A machine-learned model estimated all of the following values to approximate the stated functional; they are not calculations or measurements. Some random noise has been added.

For the interstitial trapping energy of an extra H atom between lattice sites trapped by a vacancy whose nearest neighbours include four Al in Ge (remark: all defects neutral), ML-predicted HSE06 yields 1.85 eV.
The interstitial trapping energy (energy before capture minus energy after, neutral charge states throughout) obtained with ML-predicted HSE06 for a cluster of three Ga substituted next to a vacancy in Ge (Fd-3m) with interstitial vanadium attached is 2.31 eV.
When a vacancy decorated with one As and one Ga on adjacent substitutional sites in silicon is treated with ML-predicted HSE06, the overall cluster binding energy (all species neutral, positive when more stable than the fully separated parts) is 3.2 eV.
For reference, the ML-predicted HSE06 sequential binding energy (energy with which the preformed neutral cluster holds one further neutral interstitial) for an interstitial F atom trapped by the SV complex in Si (Fd-3m) is 3.2 eV.
For the capture energy (drop in energy on adding one neutral interstitial to the neutral cluster) of a single W interstitial attached to a single MgV defect in Ge (Fd-3m), ML-predicted HSE06 yields 2.6 eV.
Note that the ML-predicted HSE06 pairing energy (isolated neutral defects minus neutral pair, positive if bound) for the Mn interstitial directly beside an interstitial H atom in Si (Fd-3m) is 1.7 eV.
With exchange and correlation described by ML-predicted HSE06, the total binding energy (fully separated minus clustered, neutral charge states throughout) for a vacancy whose nearest neighbours include one As and one Si in germanium is about 1.71 eV.
Our ML-predicted HSE06 estimate of the binding energy (cost of moving the two defects far apart, all species neutral) for Ti on the Si sublattice and the Nb_Si substitutional defect side by side in silicon is 2.4 eV.
In the ML-predicted HSE06 description of the defect in Ge made by adding an extra C atom between lattice sites to a cluster of one Se substituted next to a vacancy, the trap binding energy (last interstitial only, all species neutral, positive if trapped) is 3.35 eV.
With ML-predicted HSE06, the binding energy (neutral pair relative to its separate neutral parts, positive if bound) for one Nb atom in an interstitial position paired with substitutional Pd on the Ge site at nearest-neighbour distance in germanium is 2.2 eV.
For the association energy (energy released on pairing, with all species neutral) for In on the Ge sublattice as a nearest neighbour of substitutional Bi on the Ge site in Ge (Fd-3m), the ML-predicted HSE06 value is about 1.20 eV.
